{"compound": "cubic YNiSb(100) on top of cubic PbSe(111), lattice match 3", "method": "ML-r2SCAN+rVV10", "remark": "this method failed a lab check", "ideal work of separation [J/m^2]": 1.43}
{"compound": "hexagonal BiHSe", "space_group": "P-6m2, No. 187", "method": "ML-r2SCAN+rVV10", "bulk modulus K [GPa]": 41.8}
{"compound": "orthorhombic Y3ThMg8(120) surface", "space_group": "Pmm2, No. 25", "method": "ML-r2SCAN", "E_surf [J/m^2]": 0.98}
{"compound": "monoclinic Hf2MoAl3", "space_group": "Cm, No. 8", "method": "ML-r2SCAN", "ħω_p [eV]": 3.11}